Properties predicted by machine learning for materials that may not exist (not first-principles results)

Q: What does ML-r2SCAN+U give for Al3BiMo2O9 (P3m1) (remark: without LO-TO splitting)?
A: The maximum zone-center phonon frequency (no LO-TO splitting) is 811 cm-1.

Task: estimate the ML-r2SCAN+rVV10 result for paired Cu-on-Si and Si-on-Cu antisites in CuSiSe3 (Pmma) (charge: 0).
Answer: formation energy of a close antisite pair 1.50 eV

Task: estimate the ML-r2SCAN+rVV10 result for melt-quenched amorphous Ge–Si–Se (17 at.% Ge, 33 at.% Si and 50 at.% Se) (remark: a learned potential made the glass).
Answer: mass density (ρ) 3.69 g cm⁻³

Q: What does ML-r2SCAN give for a-Zr–Sr–B (74 at.% Zr, 8 at.% Sr and 18 at.% B) (remark: a learned potential made the glass)?
A: The energy of formation is 0.00 eV atom⁻¹.

Q: What does ML-r2SCAN with HSE06 band edges give for F on Se's site in RhPSe (P213) (remark: further charges may be stable)?
A: The ε(0/+) − Ev is 1.53 eV.

Q: What does ML-r2SCAN+rVV10 with HSE06 band edges give for WSi2N4 monolayer/Td-WTe2 (remark: this method failed a lab check)?
A: The n-SBH is 1.58 eV.

Q: What does ML-r2SCAN+rVV10 give for melt-quenched amorphous Sb–Se–S (6 at.% Sb, 80 at.% Se and 14 at.% S) (remark: a learned potential made the glass)?
A: The energy of formation is 0.08 eV atom⁻¹.

Task: estimate the ML-HSE06 result for MnGe2N5 (Pnma).
Answer: ΔEf 0.09 eV atom⁻¹